Mg₂CuSb₂ (space group I4/mmm, no. 139), (103) surface by ML-r2SCAN+rVV10 → E_vac − EF 4.3 eV
amorphous Si48B24Al22Zn6 oxide by ML-DFT (r2SCAN) (remark: a learned potential made the glass) → static dielectric constant 4.7
a-Al₀.₈₄B₀.₁₆O₁.₅ by ML-r2SCAN+rVV10 (remark: a learned potential made the glass) → energy of formation ΔEf -3.1 eV atom⁻¹
Cu₅In₁₂TmCa₄B₈ (space group P4/nmm, no. 129) by ML-DFT (r2SCAN) → shear modulus G 47 GPa
BiScB₂O₆ (space group R3̄, no. 148), Cr substituting for Bi (CrBi) by ML-r2SCAN with HSE06 band edges (remark: further charges may be stable) → acceptor ionization energy (0/-1) 3.4 eV
Rb₂SbBr₅ (space group I4mm, no. 107) by ML-r2SCAN+rVV10 → mh 1.8 m_e
KLaSe2 (space group Pnnm) by ML-r2SCAN+rVV10 (remark: without LO-TO splitting) → highest optical phonon frequency at Γ 177 cm⁻¹
LuAgRb₂F₆ (space group I4/m, no. 87), (100) surface, from the bulk band edges by ML-DFT (r2SCAN) → ionization potential (IP) 5.8 eV
Co₂Fe₄ZnLa (space group P6₃/mmc, no. 194), neutral Co vacancy (VCo), Co-rich by ML-DFT (r2SCAN) → ΔEf 1.3 eV
Ba₀.₅Ca₀.₅Hf₀.₂₅Ti₀.₇₅O₃/BaTiO₃ interface on a (001) GdScO₃ substrate by an ML model of a dielectric-dependent hybrid+SOC (remark: this method failed a lab check) → valence-band offset (Ba₀.₅Ca₀.₅Hf₀.₂₅Ti₀.₇₅O₃ minus BaTiO₃) -0.4 eV
MgS0.4375Se0.4375Te0.125/In0.5Al0.5As on InP(001) by ML-HSE06+SOC (remark: this method failed a lab check) → conduction-band offset (In₀.₅Al₀.₅As minus MgS₀.₄₃₇₅Se₀.₄₃₇₅Te₀.₁₂₅) -0.5 eV
Na14Zn7Sn8Se35 (space group R3m), interstitial Li by ML-r2SCAN with HSE06 band edges (remark: further charges may be stable) → transition level ε(+1/0) measured from the VBM 1.6 eV
P3̄m1 HfS₂ (0001)/Pm3̄m Ti₃InN (110) interface by ML-r2SCAN+rVV10 (remark: this method failed a lab check) → separation work 2.2 J/m²
NCrSbO₆ (space group C2/c, no. 15) by ML-r2SCAN+U and HSE06 → ε(0) 12
Fm3̄m Al (110)/R3̄m CuGaO₂ (011̄2) interface by ML-r2SCAN+rVV10 with HSE06 band edges (remark: this method failed a lab check) → electron barrier height 0.7 eV
CrCaBa₂O₆ (space group Fm3̄m, no. 225) by ML-r2SCANh → ε(0) 38